Learned estimates of DFT results

ML-r2SCAN with HSE06's shift run on a-Sn33Zr4.5O37.5N25 (remark: a learned potential made the glass; this method failed a lab check) finished: predicted Tauc gap = 2.0 eV
ML-r2SCAN run on Pt2Sc2SbGe in #6 finished: formation energy from the elements = -1.2 eV/atom